Learned estimates of DFT results for known or invented materials.

Compound & Space group & Case & Method & Remark & Result \\
\hline
Sc$_{2}$Ru$_{3}$Zn & R$\bar{3}$m & - & ML-r2SCAN & - & predicted electronic band gap 0.00 eV \\
CuAu$_{8}$As (11$\bar{2}$1) surface & P$\bar{3}$1m & - & an ML model of the study of adsorption in HSE06 (starting from r2SCAN's structures) & - & energy of hydrogen adsorption with the Heyd–Scuseria–Ernzerhof (HSE06) functional -0.07 eV \\
BiSbO$_{2}$S & C2/m & at T = 300 K & ML-r2SCAN & - & k$_{L}$ (no isotope scattering) 1.91 W/m·K \\
BaCaOTe & Pnma & - & ML-r2SCAN+rVV10 & - & electron band mass 0.48 m_0 \\
MoIrSi (100) surface & Pnma & - & ML-r2SCAN & - & work function Φ 4.17 eV \\
rhombohedral Sb (0001)/hexagonal V$_{2}$AlC (0001) & - & - & ML-r2SCAN+rVV10 & this method failed a lab check & ideal work of separation 2.25 J/m^2 \\
Pd (111) in contact with A-type sesquioxide-type La$_{2}$O$_{3}$ (0001) & - & - & ML-r2SCAN+rVV10 with HSE06 band edges & - & E$_{c}$ − E$_{F}$ at the interface 2.92 eV \\
Ag$_{2}$Zn$_{2}$SiO$_{5}$ (110) surface & P1 & from the bulk band edges & ML-HSE06 & - & ionisation energy 6.73 eV \\
a-ZrO$_{2}$ with an Au$_{3}$Ag overlayer & - & - & ML-r2SCAN & a learned potential made the glass & work of adhesion W$_{ad}$ for rigid separation 0.57 J/m^2 \\
SrSnAsP & Cc & Ni-on-Sr substitution & an ML model of the study of a defect (r2SCAN, against HSE06's band edges) & further charges may be stable & ΔH$_{f}$ of the defect at E$_{F}$ = E$_{VBM}$ + E$_{g}$/2 in its most favorable growth limit 2.23 eV \\
amorphous SiAlLaO$_{x}$N$_{y}$ (Si:Al:La = 44:30:26, O:N = 61:39) & - & - & ML-r2SCAN & a learned potential made the glass & formation energy per atom (ΔE$_{f}$) -2.44 eV/atom \\
SrAg$_{2}$GeSe$_{4}$ & I222 & - & ML-r2SCAN+rVV10 & - & E$_{form}$ -0.78 eV/atom \\